## AcGaSn2 in P4/mmm, #123
ML-r²SCAN results
Poisson coefficient: 0.252

## Zr2Al3V3Ga15Fe in P2/m, #10
ML-r²SCAN results
Poisson coefficient: 0.213

## C6H8Cl2AgCo4 in P-1, #2
ML-r²SCAN+rVV10 results
Poisson coefficient: 0.315

## ScBe3VB in Pmm2, #25
ML-r²SCAN results
Poisson coefficient: 0.158

## La3Ni2Rh7 in R-3m, #166
ML-r²SCAN results
Poisson coefficient: 0.359

## NdTi3ZrSe8 in R3m, #160
ML-r²SCAN results
Poisson coefficient: 0.287

## AgCu2Zn5 in I4/mmm
ML-r²SCAN results
Poisson coefficient: 0.364

## NaCuHf2F11 in P21, #4
ML-r²SCAN results
Poisson coefficient: 0.258